Machine-learning estimates for real and hypothetical materials

ML-r²SCAN+rVV10 run on amorphous Fe oxynitride with 33% N (remark: a learned potential made the glass) finished: Young modulus = 113 GPa
ML-r²SCAN+rVV10 run on amorphous SiO2–ZrO2–Al2O3 (59.9 mol% SiO2, 38.6 mol% ZrO2, 1.5 mol% Al2O3) (remark: a learned potential made the glass) finished: Young modulus = 79 GPa
ML-r²SCAN+rVV10 run on amorphous Ge19Te25Se56 (at.%) (remark: a learned potential made the glass) finished: Young modulus = 15.2 GPa
ML-r²SCAN+rVV10 run on amorphous In2O3–SiO2–Ga2O3 (57.9 mol% In2O3, 34.7 mol% SiO2, 7.4 mol% Ga2O3) (remark: a learned potential made the glass) finished: Young modulus = 98 GPa
ML-r²SCAN+rVV10 run on amorphous Sr33Bi10Se57 (remark: a learned potential made the glass) finished: Young modulus = 31.0 GPa
ML-r²SCAN+rVV10 run on amorphous ZnO–HfO2–Bi2O3 (73 mol% ZnO, 21.2 mol% HfO2, 5.8 mol% Bi2O3) (remark: a learned potential made the glass) finished: Young modulus = 89 GPa
ML-r²SCAN+rVV10 run on amorphous La2O3–TeO2–PbO (25.8 mol% La2O3, 40.3 mol% TeO2, 34 mol% PbO) (remark: a learned potential made the glass) finished: Young modulus = 42.8 GPa
ML-r²SCAN+rVV10 run on amorphous As65Sn7Te28 (remark: a learned potential made the glass) finished: Young modulus = 25.7 GPa
ML-r²SCAN+rVV10 run on amorphous Si0.65Al0.35O0.73N0.73 (remark: a learned potential made the glass) finished: Young modulus = 177 GPa
ML-r²SCAN+rVV10 run on amorphous Al51Hf39Si10 oxide (remark: a learned potential made the glass) finished: Young modulus = 143 GPa
ML-r²SCAN+rVV10 run on amorphous SiO2–B2O3–ZrO2 (62.7 mol% SiO2, 20.5 mol% B2O3, 16.9 mol% ZrO2) (remark: a learned potential made the glass) finished: Young modulus = 51.5 GPa
ML-r²SCAN+rVV10 run on amorphous Sn42Al35Sc23 oxide (remark: a learned potential made the glass) finished: Young modulus = 142 GPa
ML-r²SCAN+rVV10 run on amorphous Se26Al74 (remark: a learned potential made the glass) finished: Young modulus = 67 GPa
ML-r²SCAN+rVV10 run on amorphous ZnO–WO3–GeO2–In2O3 (60.8 mol% ZnO, 22.7 mol% WO3, 13.4 mol% GeO2, 3.1 mol% In2O3) (remark: a learned potential made the glass) finished: Young modulus = 69 GPa
ML-r²SCAN+rVV10 run on amorphous ZrO2–GeO2 (80 mol% ZrO2, 20 mol% GeO2) (remark: a learned potential made the glass) finished: Young modulus = 126 GPa
ML-r2SCAN meta-GGA run on amorphous Fe28B37Ta21Hf14 (remark: a learned potential made the glass; the modulus is about 15% above a fully relaxed glass's) finished: Young modulus = 205 GPa